# ML estimates for materials that may not exist (not calculations)

1. CoMn₂O₆ (#12): ML-DFT (r2SCAN) mean electron effective mass 2.2 electron masses
2. Cu₂CaF₆ (#12): ML-r²SCAN+U mean electron effective mass 28 electron masses
3. Zn₂CoSeO₆ (#15): ML-r²SCAN+U mean electron effective mass 0.4 electron masses
4. BeSi₄O₉ (#77): ML-DFT (r2SCAN) mean electron effective mass 0.6 electron masses
5. LuBiCl₆ (#146): ML-r²SCAN+rVV10 mean electron effective mass 2.4 electron masses
6. TiSn₂O₄ (#135): ML-DFT (r2SCAN) mean electron effective mass 2.0 electron masses
7. La₄NS₃Br₃ (#186): ML-DFT (r2SCAN) mean electron effective mass 5 electron masses
8. Ga₅Te₂P₃Se₂O (#25): ML-DFT (r2SCAN) mean electron effective mass 0.26 electron masses
9. Rb₂PdSb₂ (#63): ML-r²SCAN+rVV10 mean electron effective mass 0.6 electron masses
10. MnGa₂Br₂Cl₆ (#147): ML-r²SCAN+rVV10 mean electron effective mass 0.6 electron masses
11. TlHgMnF₆ (#74): ML-DFT (r2SCAN) mean electron effective mass 1.8 electron masses
12. Na3Ca2Tm2AlGe4 (Pnma): ML-DFT (r2SCAN) mean electron effective mass 0.5 electron masses